Neural-network predictions (not simulated directly).

With ML-DFT-HSE06, we obtain for Pd2CuAu4 in C2/m a predicted band gap of 0.00 eV.
Calculations on RbNbN2 in I-42d, no. 122 with ML-DFT-HSE06 yield a predicted band gap of 2.92 eV.
With ML-DFT-HSE06, we obtain for CaZn2Ge4Te7 in R3 a predicted band gap of 1.59 eV.
With ML-DFT-HSE06, we obtain for CsSb2F7 in C2/c, no. 15 a predicted band gap of 5.77 eV.
Calculations on SrCa2GeI2 in C2/m with ML-G0W0 with spin-orbit coupling yield a predicted band gap of 1.23 eV.
Calculations on PF3 in P212121 with ML-DFT-HSE06 yield a predicted band gap of 6.86 eV.
Calculations on Ru3B in Cmcm with ML-DFT-HSE06 yield a predicted band gap of 0.00 eV.
Calculations on Ba2Cu3AuSe2S8 in P-1, no. 2 with ML-GW (G0W0 from r²SCAN) yield a predicted band gap of 1.30 eV.